Predictions of a model fitted to DFT for real and hypothetical materials.

Calculations on the FeSc(010) surface (Cmcm) with ML-BEEF-vdW, on RPBE's structures yield an O adsorption energy (BEEF-vdW) of -2.7 eV.

Calculations on Nb6Ta2Zr (C2/m) with ML-r²SCAN yield a Drude plasma energy ħΩ_p of 5.5 eV.

Calculations on F4GaH4P (I4/mcm) with ML-HSE yield a predicted bandgap energy of 7.2 eV.

Calculations on substitutional lithium on the magnesium site (Li_Mg) in Al2GeMgP4 (Pmn21) with ML-r2SCAN with HSE06 band edges (remark: further charges may be stable) yield an acceptor ionization energy (0/1-) of 0.2 eV.

Calculations on the (100) surface of Cu4SeS3 (Pmn21) with ML-r2SCAN+rVV10 yield a work function Φ of 5.8 eV.

Calculations on GePd6PtTe2 (R-3m) with ML-r²SCAN yield a B0 of 126 GPa.

With ML-r2SCAN+rVV10 with HSE06 band edges, we obtain for In (110)/monoclinic YVO4 (010), fit 2 (remark: this method failed a lab check) an Ec − EF at the interface of 0.3 eV.

Calculations on TbScSi (I4/mmm) with ML-r2SCAN+rVV10 yield a B0 of 79 GPa.

Calculations on substitutional gadolinium on the zinc site (Gd_Zn) in MoO6TeZn (P21212) with ML-r2SCAN+rVV10 with HSE06 band edges (remark: further charges may be stable; 4f levels left out) yield a charge-state transition level (1+/0) referenced to the VBM of 3.4 eV.

With ML-r²SCAN, we obtain for N5NbNiTi2 (C2/m) a Drude plasma energy ħΩ_p of 1.8 eV.

Calculations on Al (111) in contact with Mo-terminated CuAl2-type Mo2B (001) with ML-r2SCAN+rVV10 (remark: this method failed a lab check) yield an ideal work of separation of 4.1 J m⁻².

Calculations on Fd-3m HfMo2(110) on Fm-3m CaO(100) with ML-r2SCAN+rVV10 (remark: this method failed a lab check) yield an ideal work of separation of 1.6 J m⁻².

With ML-r2SCAN+rVV10, we obtain for amorphous Si92Ca8 oxynitride with 39% N (remark: a learned potential made the glass) a Young modulus of 128 GPa.

Calculations on the junction between Al0.25Ga0.75As0.5P0.5 and In0.375Ga0.625P grown on GaAs(001) with ML-HSE06 + spin-orbit coupling (remark: this method failed a lab check) yield a band offset VBM(Al0.25Ga0.75As0.5P0.5) − VBM(In0.375Ga0.625P) of 0.1 eV.

With ML-HSE, we obtain for CaCoSiO4·H2O (Cc) an electronic part of the relative permittivity (εel) of 3.0.

Calculations on a single La ↔ Sc site swap in La3O6Sc (R-3) (charge: 0) with ML-r²SCAN yield a swap energy ΔE_swap for two nearby atoms of 1.2 eV.

Calculations on MgNi2O6Sb (R3) with ML-HSE yield a predicted bandgap energy of 0.5 eV.

Calculations on AgAlF6Ni (P-31c) with ML-r2SCAN+U (remark: without LO-TO splitting) yield a highest phonon wavenumber at q = 0 (without LO–TO splitting) of 618 cm⁻¹.

Calculations on the AlF3 (10-14)/Ag2SiO3 (001) heterointerface with ML-r2SCAN+rVV10 with HSE06 band edges yield a band offset VBM(AlF3) − VBM(Ag2SiO3) of -4.7 eV.

With ML-HSE, we obtain for Ga3Ni4Ti (Im-3m) a predicted bandgap energy of 0.0 eV.

With ML-HSE, we obtain for the Al3Ga3Mg2N9P(-112) surface (P-1) (from the bulk band edges) an ionization potential (IP) of 6.0 eV.

Calculations on the Cu3Ga3Nb2(111) surface (Fmmm) with ML-r²SCAN yield a surface energy per unit area of 1.8 J m⁻².

With ML-r²SCAN, we obtain for Ga5InPd (P4/mmm) a predicted bandgap energy of 0.0 eV.

With ML-r2SCAN+rVV10, we obtain for Ho3N2Se (Pca21) a shear modulus μ of 87 GPa.

With ML-r2SCAN, quasi-harmonic to first order, we obtain for GeLu6O42Rb8Sr6Te7 (P42) an αV/3 at 300 K (r2SCAN) of 8 10⁻⁶/K.

With ML-r2SCAN+rVV10, we obtain for Au2Br6Te (R-3) a shear modulus μ of 8 GPa.

With ML-r2SCAN+rVV10, we obtain for amorphous As24Si18Al37Se21 (remark: a learned potential made the glass) a Young modulus of 61 GPa.

With ML-r²SCAN, we obtain for Ag3Ca5GaGe3Ru4 (Pnma) an E_form of -0.4 eV atom⁻¹.

With ML-r2SCAN+rVV10, we obtain for K6Se4Zn (P63mc) a CBM effective mass of 0.3 m0.

Calculations on BeCu4Na6O13Sb2 (C2/m) with ML-r²SCAN yield a shear modulus μ of 59 GPa.

Calculations on As4Bi2CaCu4Y2 (P4/nmm) with ML-r2SCAN+rVV10 yield an E_form of -0.7 eV atom⁻¹.

With an ML model of a learned potential, we obtain for melt-quenched amorphous Ga9Sb27Se30S34 a mass density ρm of 4.5 g/cm³.